These calculated values have been blurred a little, so none is exact

At the approximate HSE06 level, aluminum at a silicon site next to an extra, interstitial lithium atom in diamond cubic Si shows a binding energy evaluated at the conduction band's bottom of 0.74 eV.